Surrogate-model predictions

Si2N2O in Cmc21, Li on Si's site next to a vacancy of N by surrogate HSE06 hybrid DFT (remark: shallow levels aren't counted) => (−3/−2) triple acceptor level above the valence band 5.82 eV
α-quartz germanium dioxide in P3121, tellurium-cadmium pair (Te_{O}–Cd_{Ge}) by ML-HSE06 hybrid DFT (remark: shallow levels aren't counted) => (+3/+4) transition level above the valence band 0.82 eV